Q: What does ML-DFT (r2SCAN) give for a dilute Bi solute in Ag (Fm-3m)?
A: The E_sol relative to the pure solute element is 0.6 eV.

Task: estimate the ML-DFT (r2SCAN) result for Zr₃N₂ (R3̄c).
Answer: E_f -1.6 eV/atom

Task: estimate the ML-DFT (r2SCAN) result for a Si₃SbN(131) slab (Cmcm).
Answer: electron work function 4.6 eV

Q: What does ML-DFT (r2SCAN) give for Os3Ir on amorphous HfSiO4 (remark: a learned potential made the glass)?
A: The unrelaxed work of separation is 1.1 J m-2.

Task: estimate the ML-r²SCAN+rVV10 result for a film of CuPd(110) on calcium oxide (110) (rock salt structure) (remark: this method failed a lab check).
Answer: work of separation (WoS) 1.7 J m-2

Q: What does ML-hybrid DFT (HSE06) give for the (100) surface of BiAs3S6 (P21/m) (from the bulk band edges)?
A: The ionization potential (IP) is 5.6 eV.

Q: What does ML-r²SCAN, quasi-harmonic to first order give for MgLaB₃O₇ (Pc)?
A: The αV/3 at 300 K (r2SCAN) is 7 ppm/°C.

Task: estimate the ML-DFT (r2SCAN) result for a B₈MoRu₃(0001) slab (R3̄m).
Answer: electron work function 5.0 eV

Task: estimate the ML model of the study of adsorption in HSE06 (starting from r²SCAN+rVV10's structures) result for a RhNiBaAs₂(110) slab (Imm2).
Answer: S adsorption energy (HSE06) -1.2 eV

Task: estimate the ML-DFT (r2SCAN) result for Au₂IrFeTaBa₄ (C2/m).
Answer: plasma energy ħω_p 1.8 eV

Task: estimate the ML-DFT (r2SCAN) result for Cs2Mo3NbS4 (C222).
Answer: E_f -1.0 eV/atom

Q: What does ML-HSE06 with spin–orbit coupling give for Zn0.375Cd0.625Se/Zn0.4375Cd0.1875Mg0.375Se on Zn0.625Cd0.375Se(001) (remark: this method failed a lab check)?
A: The conduction band discontinuity ΔEc (positive if higher in Zn₀.₄₃₇₅Cd₀.₁₈₇₅Mg₀.₃₇₅Se) is 0.5 eV.

Task: estimate the ML-r²SCAN+rVV10 with HSE06 band edges result for a film of iron(110) on Li-terminated lithium aluminate (101) (γ-LiAlO2 structure).
Answer: n-SBH 2.2 eV

Q: What does ML-r²SCAN+rVV10 give for ULiRbTe₃ (Cmcm)?
A: The E_f is -1.2 eV/atom.

Task: estimate the ML model of the study of adsorption in HSE06 (starting from r²SCAN's structures) result for an ordered NiGa₀.₂₅Al₀.₇₅(321) slab (Im3̄m).
Answer: H adsorption energy (HSE06) -0.5 eV

Q: What does ML-r²SCAN with HSE06 band edges give for the O_F defect in Zn₃Na₂F₈ (C2/m) (in the growth that favours it most) (remark: further charges may be stable)?
A: The formation energy (EF = Eg/2) is 1.6 eV.

Task: estimate the ML-r²SCAN+rVV10 with HSE06 band edges result for a film of Cmcm SrSn(010) on P4̄m2 AlInP₂(100) [zincblende (110)] (remark: this method failed a lab check).
Answer: n-SBH 1.0 eV

Q: What does ML-DFT (r2SCAN) give for Mn6Al5Si6 (I4/mmm)?
A: The electrical resistivity at 300 K is 45 micro-ohm cm.

Task: estimate the ML-DFT (r2SCAN) result for ScW in contact with a-ZrO₂ (remark: a learned potential made the glass; this method failed a lab check).
Answer: effective work function 3.6 eV

Task: estimate the ML-r²SCAN+rVV10 with HSE06 band edges result for the V_Sb defect in SnMgSbAs (R3c) (remark: further charges may be stable).
Answer: acceptor level (0/1−) above Ev 0.2 eV

Q: What does ML-r²SCAN+rVV10 give for the V_Sc× defect in ScY₃Sb₂ (Ibam) (Sc-rich)?
A: The formation enthalpy is 1.1 eV.

Task: estimate the ML model of a learned potential result for amorphous 58.2SiO₂-22Sc₂O₃-19.9Al₂O₃ (mol%).
Answer: dens. 2.8 g/cm^3

Q: What does ML-HSE06 with spin–orbit coupling give for the interface of CdSSe (Se fraction 0.1875) with indium arsenide on GaSb(110) (remark: this method failed a lab check)?
A: The conduction band discontinuity ΔEc (positive if higher in InAs) is -0.3 eV.

Q: What does ML-r²SCAN with HSE06 band edges give for F-terminated diamond(001) contacted by rhenium (remark: this method failed a lab check)?
A: The n-SBH is 1.5 eV.

Task: estimate the ML-r²SCAN+rVV10 result for the GaGeTe₃ homobilayer (remark: this method failed a lab check).
Answer: interlayer separation energy 0.27 J m-2

Q: What does ML-r²SCAN with HSE06's shift give for amorphous 86.4SiO₂·13.6Na₂O (remark: a learned potential made the glass; this method failed a lab check)?
A: The estimated band gap energy by the Tauc method is 6.4 eV.

Q: What does ML-DFT (r2SCAN) give for the a-SiO₂/a-HfO₂ interface with TbO_x interlayer (remark: a learned potential made the glass; this method failed a lab check; the HfO2 is largely crystalline)?
A: The threshold voltage shift is -0.41 V.

Task: estimate the ML-r²SCAN+rVV10 with HSE06 band edges result for Fm-3m Th(100) on C2/c CaGa4O7(110) (remark: this method failed a lab check).
Answer: n-SBH 0.1 eV

Task: estimate the ML-r²SCAN+rVV10 result for Np₂MgCs₂S₆ (C2/m).
Answer: estimated Eg 1.2 eV

Task: estimate the ML-DFT (r2SCAN) result for Ga₄Y₂Ba₆O₁₅ (P2/c) (at 300 K).
Answer: κL (isotopically pure) 1.2 W m-1 K-1

Q: What does ML-DFT (r2SCAN) give for a dilute solid solution of gold in rhenium (P6₃/mmc)?
A: The E_sol relative to the pure solute element is 1.2 eV.

Task: estimate the ML-HSE06 with spin–orbit coupling result for the interface of Sn₀.₄₃₇₅In₀.₅₆₂₅ with SiSn (Sn fraction 0.09375) on Si(001) (remark: this method failed a lab check).
Answer: valence band discontinuity ΔEv (positive if higher in Sn₀.₄₃₇₅In₀.₅₆₂₅) 0.9 eV